Estimates, from a fitted model

# ML-estimated band-gap energy [eV]; ML-estimated highest Γ-point phonon frequency [cm⁻¹]; ML-estimated volume per atom [Å³]
MnAgS3O is 1.8 680 19.04
Sr0.9955Pr0.003Zr0.92Tc0.08O3 is 2.9 780 13.67
Cs3B6ClO10 is 6.8 1500 15.07
Cmcm EuHo0.8Lu0.2CuSe3 is 1.7 200 23.9
Ti0.9597In0.0403O2 is 3.3 820 10.84
Cs2KPrSnTe5 is 1.3 200 41.0
Zn0.81S0.85Ga0.15P0.19 is 2.7 410 19.90
Mg2In4GeSe10 is 2.0 320 26.8
NbTeH6C2Br5 is 1.7 2700 19.35
Cs3HS is 3.2 690 37.6
Br4I2Li2Te is 1.9 290 31.1
Zn4Cd2In2FeS10 is 2.4 360 22.0
ZrSe1.75S0.25 is 1.1 300 24.7
K6HgCl8 is 4.8 210 30.1
Ba4Al2Sm2Ta2O15 is 4.4 810 13.99
CsZn4Ga5Te12 is 1.7 240 31.1
BaTb2CoS5 is 1.4 380 22.3
Mn0.2Ni0.8TiO3 is 2.2 740 10.21
Sr0.7Ca0.3La2Ti3O10 is 3.5 830 12.36
Sm1.84Dy0.16CuO4 is 1.7 560 12.99
P6_3mc Zn2AsN3 is 2.8 850 11.61
ZnPb2Br4I2 is 3.0 190 33.8
PSi2ZnBiO9 is 4.3 1200 12.40
Cu1.21Al0.79O is 2.0 610 11.25